This document contains no calculations or measurements, only machine-learned estimates of what each named method would give. Some random noise has been added.

With the ML-predicted r2SCAN+rVV10 functional, the work of separation after relaxation for the Bi(0001)/Ti-ended aluminium diboride-type TiB2(0001) boundary decorated with a sheet density of 7.1e14 N atoms per cm² (remark: this method has passed no lab check, and failed one on pairs that react) works out to 1.06 J/m2.
In the ML-predicted r2SCAN description of an overlayer of RuAl(110) on rhombohedral oxyfluoride-type YOF(0001) with S at a coverage of 0.19 ML at the buried interface (remark: not checked against measurements), the work of separation is 0.19 J/m².
The relaxed work of separation (impurity left on the energetically preferred surface) obtained with ML-predicted r2SCAN+rVV10 for an interface holding 4.3 B atoms per square nanometre between RuAl(110) and orthorhombic perovskite-type SrHfO3(001) (remark: this method failed a lab check: a work of adhesion's change between two substrates) is 2.1 J/m².
The ML-predicted r2SCAN data give the work of separation (relaxed separated slabs minus the joined interface, per unit area, with the impurity on its preferred side) for an interface holding 11.4 atoms/nm² of F between Cu(111) and TaN-ended ε-TaN-type TaN(11-21) (remark: not checked against measurements) as 0.1 J/m².
Applied to Ca(111) on Al-ended V2AlC(0001) (211 MAX structure) with a sheet density of 4.3e14 H atoms per cm² trapped beneath the film (remark: not checked against measurements), ML-predicted r2SCAN gives the work of separation (relaxed, with the impurity staying on whichever surface gives the lower energy) as 1.6 J/m2.
The predicted work of separation after relaxation for TiN(001) on Ti-ended 312 MAX-type Ti3AlC2(0001) with 4.1 N atoms per square nanometre between them (remark: not checked against measurements), using ML-predicted r2SCAN, is 1.1 J/m2.
The ML-predicted r2SCAN+rVV10 prediction for the impurity-modified work of separation of the NiAl(110)-on-γ-LiAlO2-type LiAlO2(100) interface carrying Cl at 0.14 monolayer coverage (remark: this method failed a lab check: a work of adhesion's change between two substrates) is 0.3 J/m2.
The value we adopt for the ML-predicted r2SCAN interfacial work of separation of the Cu(111)/MoSi-ended A15-type Mo3Si(001) interface with 7.4 atoms of B per square nanometre (remark: not checked against measurements) is about 3.5 J/m².
According to ML-predicted r2SCAN+rVV10, the work of separation after relaxation for Sr-ended orthorhombic perovskite-type SrHfO3(010) covered first with a sheet density of 1.0e15 C atoms per cm² and then with Ti(0001) (remark: this method failed a lab check: a work of adhesion's change between two substrates) equals 0.8 J/m².
According to ML-predicted r2SCAN, the separation energy per unit area (after relaxation, impurity kept on the side that minimizes the energy) for the Sb(0001)/C54-type TiSi2(001) interface with Cl at an areal density of 5.8 nm^-2 (remark: not checked against measurements) equals 0.03 J/m².
ML-predicted r2SCAN+rVV10 predicts the relaxed adhesion energy (work per area to split the interface, minimized over which surface keeps the impurity) for Ir(001)/TiO2-ended BaTiO3(001) (cubic perovskite structure) with C at a coverage of 2/3 ML between film and substrate (remark: this method failed a lab check: a work of adhesion's change between two substrates) to be 2.1 J/m².
For reference, the ML-predicted r2SCAN+rVV10 relaxed separation work for the V(110)/Hf-ended SrHfO3(101) (orthorhombic perovskite structure) stack with 11.3 Cl atoms per square nanometre between the layers (remark: this method failed a lab check: a work of adhesion's change between two substrates) is 0.7 J/m2.
Our ML-predicted r2SCAN estimate of the work of separation (relaxed separated slabs minus the joined interface, per unit area, with the impurity on its preferred side) for TiAl(101) bonded to baddeleyite-type HfO2(-111) with F at an areal density of 6.9 nm^-2 in between (remark: not checked against measurements) is about 0.71 J/m2.
For Zn(0001) deposited over 7.6 atoms/nm² of Cl on Ga2O3(100) (β-gallia structure) (remark: this method failed a lab check: a work of adhesion's change between two substrates), ML-predicted r2SCAN+rVV10 gives the work of separation (relaxed, with the impurity staying on whichever surface gives the lower energy) as 0.45 J/m2.
